Learned estimates of DFT results (not first-principles results).

When osmium(0001) in contact with barium sulfate (100) is calculated with ML-r²SCAN+rVV10 with HSE06 band edges, the electron barrier is 3.5 eV.